Surrogate-model predictions

Calculations on Li migration by the vacancy mechanism in Pt (space group Fm-3m) (fcc, on Pt's site, paired with a vacancy of Pt) with ML-estimated DFT (r2SCAN) yield a migration barrier of 0.99 eV.
Calculations on vacancy-assisted diffusion of substitutional chlorine on nitrogen sites in BN (boron nitride) (space group P63/mmc, No. 194) (hexagonal, q=-1) with estimated DFT (r2SCAN) yield a migration barrier of 5.53 eV.
Calculations on Zr on Zn's site next to a vacancy of In in InGaZnO4 (space group P2/m) (an ordered alloy) with ML-predicted hybrid DFT (HSE06) (remark: shallow levels aren't counted) yield a (0/−) thermodynamic transition level above the valence band edge of 1.05 eV.
Calculations on interstitial bromine diffusion in WSe2 (tungsten diselenide) (space group P63/mmc, No. 194) (bulk 2H, q=-1) with ML-estimated DFT (r2SCAN) yield a migration barrier of 1.09 eV.
Calculations on Nb(Hf)–Li(i) in monoclinic hafnia (space group P21/c, No. 14) with surrogate hybrid DFT (HSE06) yield a binding energy ((Nb(Hf)–Li(i))^{2-} from Nb(Hf)^{-} + Li(i)^{-}, positive if bound) of 0.12 eV.
Calculations on Ag(Si)–V(Si) in β-silicon nitride with ML-estimated hybrid DFT (HSE06) yield a binding energy ((Ag(Si)–V(Si))^{5-} from Ag(Si)^{3-} + V(Si)^{2-}, positive if bound) of -1.18 eV.
With ML-predicted DFT (r2SCAN), we obtain for vacancy-assisted diffusion of substitutional sodium on silicon sites in CoSi2 (cobalt disilicide) (space group Fm-3m, No. 225) (fluorite-type) a migration barrier of 2.12 eV.
With surrogate DFT (r2SCAN), we obtain for vacancy-assisted diffusion of substitutional barium on aluminum sites in AlN (aluminum nitride) (space group P63mc, No. 186) (wurtzite, q=-4) a migration barrier of 3.04 eV.
Calculations on interstitial Cu next to interstitial Ge in α-quartz GeO2 (space group P3121) with ML-predicted hybrid DFT (HSE06) (remark: shallow levels aren't counted) yield a (3+/+) thermodynamic transition level above the valence band edge of 2.47 eV.
Calculations on Si(N)–Ta(Si) in sinoite (disilicon dinitride oxide) with ML-estimated hybrid DFT (HSE06) yield a binding energy (Fermi energy at mid-gap, positive if bound) of 1.49 eV.
With surrogate DFT (r2SCAN), we obtain for vacancy-assisted diffusion of substitutional strontium on yttrium sites in Y2O3 (yttria) (space group Ia-3, No. 206) (bixbyite, q=-4) a migration barrier of 2.68 eV.
Calculations on Fe(i)–H(i) in diamond cubic silicon (space group Fd-3m, No. 227) with ML-estimated hybrid DFT (HSE06) yield a binding energy ((Fe(i)–H(i))^{+} from Fe(i)^{0} + H(i)^{+}, positive if bound) of 0.71 eV.